Q: What does ML-r²SCAN give for Tl solute in Cu at 700 K?
A: The free energy of segregation to grain boundaries is -0.7 eV.

Q: What does ML-r²SCAN give for Sc3CoC4 on H-terminated diamond(110)?
A: The interface energy is 0.6 J/m².